{"compound": "amorphous (WO3)0.715(Ta2O5)0.117(SnO2)0.168", "method": "ML-r²SCAN", "remark": "a learned potential made the glass", "static dielectric constant": 12}
{"compound": "glassy P15.7Y12In8.7O50.2N13.4", "method": "ML-r²SCAN", "remark": "a learned potential made the glass", "static dielectric constant": 13}